Q: What does ML-r²SCAN give for the (0001) surface plane of CsHf2TeSe2 (P-3m1)?
A: The E_vac − E_F is 1.86 eV.

Q: What does ML-r²SCAN give for the (111) surface plane of Nb14VMo (P4/mmm)?
A: The E_vac − E_F is 3.94 eV.

Task: estimate the ML-HSE result for the (0001) surface plane of BaNb2Tl2Sb2P2O15 (P-3) (from the bulk band edges).
Answer: ionisation energy 6.10 eV

Task: estimate the ML-HSE06 + SOC result for the Ga0.875Al0.125P/GaP heterojunction (substrate: Al0.1875Ga0.8125P(001)) (remark: this method failed a lab check).
Answer: ΔE_c (GaP relative to Al0.125Ga0.875P) 0.06 eV

Task: estimate the ML-r²SCAN+U and HSE06 result for Mg5MnO6 (C2/m).
Answer: ε_s 11.2

Q: What does ML-r²SCAN+rVV10 give for germanium-tellurium-selenium glass (12 at.% Ge, 39 at.% Te and 49 at.% Se) (remark: a learned potential made the glass)?
A: The energy of formation is 0.00 eV atom⁻¹.

Q: What does ML-r²SCAN give for LiSr3NH4 (I4/mcm)?
A: The bulk modulus K is 38.1 GPa.

Task: estimate the ML model of a dielectric-dependent hybrid + SOC result for the NaNb0.75Ta0.25O3/SrTiO3 heterojunction (substrate: KTaO3(001)) (remark: this method failed a lab check).
Answer: ΔE_c (SrTiO3 relative to NaTa0.25Nb0.75O3) 0.32 eV

Task: estimate the ML-r²SCAN result for the (013) surface plane of Mg2ZnInGa (P21/m).
Answer: E_vac − E_F 3.94 eV

Task: estimate the ML-r²SCAN result for Si24.6Al11.6Sc2.3O44.3N17.2 glass (remark: a learned potential made the glass).
Answer: estimated energy gap including band tails 3.28 eV

Q: What does ML-r²SCAN give for InTa3N6 (P21/m)?
A: The formation energy is -0.90 eV atom⁻¹.

Q: What does ML-r²SCAN give for the interface between Nb3In and AlSb(001)?
A: The specific interfacial energy is 0.71 J m-2.